ordered In₀.₀₆₂₅Ga₁.₉₃₇₅O₃ (R3, rhombohedral) was studied in ML-B3LYP, where its estimated band gap equals 4.7 eV.
a Ga₅Ge₃(11-1) slab (P-1, triclinic) was studied in ML-DFT-r2SCAN, where its work function equals 4.4 eV.
an As₂Bi₂NbSmTi(100) slab (I-4m2, tetragonal) was studied in ML-DFT-r2SCAN, where its work function equals 4.2 eV.
CrKP₂S₇ (C2, monoclinic) was studied in ML-r2SCAN and HSE06, where its static dielectric constant equals 9.
Within ML-DFT-r2SCAN, B₂TaV (Amm2, orthorhombic) is found to have a resistivity at 300 K of 12 μΩ cm.
Within ML-DFT-r2SCAN, a BMgTl₂(0001) slab (R-3m, rhombohedral) is found to have a work function of 3.8 eV.
amorphous 52SiO₂–48MgO (mol%) was studied in an ML model of a learned potential, where its density equals 2.6 g/cm³.
Within ML-r2SCAN+rVV10 with HSE06 band edges, the Ag (111)/monolayer antimonene contact (remark: this method failed a lab check) is found to have an electron barrier of 0.6 eV.